Predictions of a model fitted to DFT (not calculations):

ML-r²SCAN+rVV10 predicts that Pr3Mn3Bi5TeO9 (I-42m) has a daylight through a 10 nm film of 70.2 %.

ML-r²SCAN gives MgGa<sub>2</sub>GeRh<sub>2</sub>Au<sub>18</sub> (Pmmm) an interband ε2 (3 eV) of 10.5.

ML-r²SCAN shifted to the HSE06 gap predicts that ordered K<sub>0.5</sub>Na<sub>0.5</sub>PO<sub>3</sub> (P-3m1) has a Abbe number of 85.

ML-r²SCAN gives ThPF (R-3m) (at a temperature of 300 K) a lattice thermal diffusivity of 4.0 mm²/s.

ML-r²SCAN gives Ba<sub>2</sub>Sn<sub>2</sub>SbAu<sub>7</sub> (I4/mmm) a least unscreened plasma energy over polarisations of 2.24 eV.

ML-r²SCAN gives Fr<sub>2</sub>MgFe(CN)<sub>6</sub> (Fm-3m) a strongest infrared line of 2300 cm-1.

ML-r²SCAN predicts that MgCo8 (I4/mmm) has a least unscreened plasma energy over polarisations of 5.45 eV.

ML-r²SCAN gives RbYS<sub>2</sub> (R-3m) a highest phonon frequency of 310 cm-1.

ML-HSE06 predicts that BaMg<sub>4</sub>S<sub>5</sub> (P2<sub>1</sub>3) has an estimated least direct gap of 4.01 eV.

ML-r²SCAN predicts that Ti<sub>4</sub>ZnGaAg<sub>2</sub> (R-3m) has an elastic constant (C44) of 41.2 GPa.

ML-r²SCAN gives TiBa<sub>5</sub>Au<sub>4</sub> (C2/m) an interband ε2 (2 eV) of 9.1.

ML-r²SCAN+rVV10 shifted to the HSE06 gap predicts that K<sub>12</sub>H<sub>11</sub>BrO<sub>3</sub>S<sub>2</sub> (P2<sub>1</sub>) has a refractive index at 589 nm of 1.65.